Estimates from a network trained on simulations for known or invented materials (not simulated directly)

Formula & Theory & Remark & Static dielectric constant \\
\hline
non-crystalline Si$_{0.89}$Hf$_{0.11}$O$_{0.3}$N$_{1.13}$ & ML-r2SCAN & a learned potential made the glass & 9.2 \\
amorphous Ga54P31In9Si6 oxide & ML-r2SCAN & a learned potential made the glass & 7.8 \\
amorphous Zn47Sn29Ga18In6 oxide & ML-r2SCAN & a learned potential made the glass & 14.0 \\
non-crystalline Ta$_{0.57}$Si$_{0.22}$Al$_{0.21}$O$_{1.38}$N$_{0.54}$ & ML-r2SCAN & a learned potential made the glass & 14.5 \\
non-crystalline In$_{2}$O$_{3}$-Ga$_{2}$O$_{3}$-SiO$_{2}$ (molar ratio 46.3:38.9:14.8) & ML-r2SCAN & a learned potential made the glass & 13.2 \\
amorphous As75Mo25 at 2.320 g/cm³ & ML-r2SCAN & a learned potential made the glass & 18.9 \\
non-crystalline TiO$_{2}$-SiO$_{2}$-HfO$_{2}$ (32 mol% SiO$_{2}$ and 15 mol% HfO$_{2}$, balance TiO$_{2}$) & ML-r2SCAN & a learned potential made the glass & 14.2 \\
non-crystalline ZrO$_{2}$-SiO$_{2}$-Al$_{2}$O$_{3}$ (molar ratio 72.5:23.8:3.6) & ML-r2SCAN & a learned potential made the glass & 16.7 \\
amorphous Ga48Hf23Zn18In11 oxide & ML-r2SCAN & a learned potential made the glass & 14.1 \\
non-crystalline MgO-doped Al$_{2}$O$_{3}$ (11.3 mol% MgO) & ML-r2SCAN & a learned potential made the glass & 8.6 \\
non-crystalline La$_{2}$O$_{3}$-ZrO$_{2}$ (molar ratio 36.1:63.9) & ML-r2SCAN & a learned potential made the glass & 24.9 \\
amorphous Sb66Fe13Ga13Si8 oxide & ML-r2SCAN & a learned potential made the glass & 12.9 \\
non-crystalline Zr$_{0.5}$Ca$_{0.32}$Te$_{0.18}$O$_{0.93}$N$_{0.5}$ & ML-r2SCAN & a learned potential made the glass & 21.2 \\
non-crystalline Te$_{69}$Se$_{19}$Ge$_{12}$ & ML-r2SCAN & a learned potential made the glass & 26.4 \\
non-crystalline SiO$_{2}$-MgO-B$_{2}$O$_{3}$ (molar ratio 55.5:39.8:4.7) & ML-r2SCAN & a learned potential made the glass & 6.04 \\
non-crystalline Al$_{2}$O$_{3}$-SiO$_{2}$-P$_{2}$O$_{5}$ (molar ratio 28.7:52.9:18.4) & ML-r2SCAN & a learned potential made the glass & 4.68 \\
non-crystalline Al$_{0.63}$Si$_{0.37}$O$_{0.77}$N$_{0.61}$ & ML-r2SCAN & a learned potential made the glass & 8.6 \\
amorphous Al79B21 oxide & ML-r2SCAN & a learned potential made the glass & 7.48 \\
non-crystalline Al$_{2}$O$_{3}$-MgO-HfO$_{2}$-SiO$_{2}$ (molar ratio 22:35.4:23.2:19.5) & ML-r2SCAN & a learned potential made the glass & 10.0 \\
non-crystalline Si$_{0.53}$Al$_{0.3}$Ca$_{0.09}$La$_{0.08}$O$_{1.15}$N$_{0.38}$ & ML-r2SCAN & a learned potential made the glass & 8.9 \\
non-crystalline Si$_{0.9}$Na$_{0.1}$O$_{0.87}$N$_{0.65}$ & ML-r2SCAN & a learned potential made the glass & 6.24 \\
non-crystalline H$_{37}$C$_{37}$B$_{15}$O$_{11}$ (ρ = 2.289 g/cm³) & ML-r2SCAN & a learned potential made the glass & 6.63 \\
non-crystalline S$_{51}$B$_{49}$ & ML-r2SCAN & a learned potential made the glass & 7.8 \\
non-crystalline Bi$_{45}$Se$_{29}$As$_{26}$ & ML-r2SCAN & a learned potential made the glass & 31.8 \\